Surrogate-model predictions

Task: estimate the ML-HSE result for Ca on Ti's site next to Te on O's site in rutile TiO2 (P42/mnm).
Answer: binding energy (positive if they attract) (Fermi level at mid-gap) 0.12 eV

Q: What does ML-HSE give for interstitial Nb (Nb$_{\mathrm{i}}$) diffusion in hafnium orthosilicate (I4$_{1}$/amd, tetragonal) (zircon-type, singly positive)?
A: The migration barrier is 0.77 eV.

Task: estimate the ML-predicted r²SCAN result for interstitial Cd (Cd$_{\mathrm{i}}$) diffusion in aluminium arsenide (doubly positive).
Answer: migration barrier 0.6 eV

Task: estimate the ML-estimated HSE result for a complex of substitutional As and substitutional Sc in cubic diamond (carbon).
Answer: binding energy (positive if they attract) (As_C(+1) + Sc_C(+1) → As_C–Sc_C(+2)) 0.72 eV

Task: estimate the ML-estimated HSE result for a complex of Fe substituting for Hf and Co in an interstitial position in monoclinic hafnium dioxide.
Answer: binding energy (positive if they attract) (Fermi level at the conduction band's bottom) 0.4 eV

Task: estimate the ML-predicted HSE result for a complex of B substituting for Ga and Be in an interstitial position in gallium(III) arsenide (remark: shallow levels aren't counted).
Answer: transition level below conduction band (+2/0) 0.57 eV

Task: estimate the estimated r²SCAN result for Cu migration by the vacancy mechanism in In2O3 (Ia-3) (bixbyite, on In's site, paired with a vacancy of In, charge -5).
Answer: migration barrier 1.81 eV

Q: What does estimated HSE give for a complex of Na substituting for Ga and Te substituting for N in gallium(III) nitride (remark: shallow levels aren't counted)?
A: The transition level above valence band (+2/+1) is 0.76 eV.

Task: estimate the ML-HSE result for vacancy-assisted diffusion of substitutional Sr on Mg sites in magnesia (doubly negative).
Answer: migration barrier 2.41 eV

Task: estimate the ML-HSE result for a complex of vanadium substituting for C and a missing Si atom in 4H-carborundum (remark: shallow levels aren't counted).
Answer: transition level above valence band (+2/+1) 0.2 eV

Task: estimate the estimated HSE result for a complex of C substituting for O and W substituting for Ga in β-gallia (C2/m, monoclinic).
Answer: binding energy (positive if they attract) (C_O(+4) + W_Ga(+3) → C_O–W_Ga(+7)) -3.03 eV

Q: What does ML-HSE give for a complex of S substituting for Si and C in an interstitial position in zincblende SiGe (ordered alloy structure)?
A: The binding energy (positive if they attract) (Fermi level at the conduction band's bottom) is 1.65 eV.

Q: What does estimated HSE give for a complex of Nb substituting for Zr and Ta substituting for Zr in baddeleyite (zirconium oxide)?
A: The binding energy (positive if they attract) (Nb_Zr(+1) + Ta_Zr(+1) → Nb_Zr–Ta_Zr(+2)) is -0.1 eV.

Q: What does ML-HSE give for a complex of C substituting for B and Li in an interstitial position in h-boron nitride (P6$_{3}$/mmc, hexagonal) (remark: shallow levels aren't counted)?
A: The transition level above valence band (0/-1) is 5.23 eV.

Task: estimate the ML-estimated r²SCAN result for As migration by the interstitial mechanism in WS2 (P63/mmc) (bulk 2H, charge +3).
Answer: migration barrier 1.43 eV

Task: estimate the ML-estimated r²SCAN result for vacancy-assisted diffusion of substitutional Al on N sites in zirconium mononitride (Fm$\bar{3}$m, cubic) (rock-salt).
Answer: migration barrier 4.46 eV